Machine-learning estimates, not calculations

estimated hybrid DFT (HSE06) predicts that the (V(C)–Lu(Si)) defect complex in 3C-silicon carbide (F-43m) has a complex binding energy for Lu(Si)⁻ + V(C)⁺ ⇌ (Lu(Si)-V(C))⁰ (positive if bound) of 3.13 eV.
surrogate hybrid DFT (HSE06) predicts that the (C(i)–Re(Hf)) defect complex in o-hafnia (Pca21) has a complex binding energy for EF = Ev + Eg/2 (positive if bound) of 0.82 eV.
ML-hybrid DFT (HSE06) gives the (Zr(O)–P(Hf)) defect complex in ordered Hf0.5Zr0.5O2 (Pc) (ordered alloy) a complex binding energy for P(Hf)⁻ + Zr(O)²⁻ ⇌ (P(Hf)-Zr(O))³⁻ (positive if bound) of 2.98 eV.
estimated hybrid DFT (HSE06) gives the (V(Al)–V(Al)) defect complex in theta-aluminum oxide a complex binding energy for V(Al)⁰ + V(Al)⁺ ⇌ (V(Al)-V(Al))⁺ (positive if bound) of 0.85 eV.